Learned estimates of DFT results

monoclinic Ga2AsBiS6 (C2/c) / ML-r2SCAN / vibrational free energy F_vib at T = 600 K: -147 meV/atom